CuAsPO₆ (Cmm2, No. 35), (110) face; ML-r2SCAN+U; IP: 8.07 eV
Y₄Cu₃O₉ (Pnma, No. 62), (100) face; ML-r2SCAN; IP: 5.20 eV
NaGd₄H₃Br₈ (P2₁/m, No. 11), (102̄) face; ML-r2SCAN; IP: 3.80 eV
strontium selenite (Pnma, No. 62), (010) face; ML-r2SCAN+rVV10; IP: 6.21 eV
strontium molybdate (I4₁/a, No. 88), (101) face; ML-r2SCAN+U; IP: 6.19 eV
Tl2LaBiS4 (C2), (10-1) surface; ML-r2SCAN+rVV10; IP: 4.85 eV
Ti₂Ba₆Sb₅HO (I4/mcm, No. 140), (001) face; ML-r2SCAN; IP: 3.11 eV
MgZnBr₄ (P2₁/c, No. 14), (100) face; ML-r2SCAN+D4; IP: 7.46 eV
ScB3S6 (P321), (0001) surface; ML-r2SCAN+rVV10; IP: 6.47 eV
barium orthosilicate (Ama2, No. 40), (110) face; ML-r2SCAN; IP: 5.05 eV
TlBi₃Se₂I₆ (R3̄m, No. 166), (0001) face; ML-r2SCAN+rVV10; IP: 6.05 eV
ZnB2S4O16 (P21/c), (10-1) surface; ML-r2SCAN; IP: 8.81 eV
melilite-type Y₂Be₂GeO₇, (100) face; ML-r2SCAN; IP: 6.30 eV
AgCaBr₃ (Cmcm, No. 63), (101) face; ML-r2SCAN+rVV10; IP: 6.52 eV
ZnAlAsTe (R3m, No. 160), (112̄0) face; ML-r2SCAN+rVV10; IP: 5.48 eV
Ga₃N₂O₂Cl₁₁ (C2/m, No. 12), (100) face; ML-r2SCAN+rVV10; IP: 7.64 eV